Learned estimates of DFT results for known or invented materials (not first-principles results)

cubic Fe5Cu (Pm-3n, cubic) by ML-GGA-PBEsol -> ρ(300 K) 9 μΩ·cm
orthorhombic SnNb2O4 (Pmma, orthorhombic) by ML-r²SCAN -> ρ(300 K) 40 μΩ·cm
hexagonal Cu5S3 (P63/mmc, hexagonal) by ML-r²SCAN -> ρ(300 K) 73 μΩ·cm
hexagonal TlMo3Te3 (P63/m, hexagonal) by ML-r²SCAN -> ρ(300 K) 114 μΩ·cm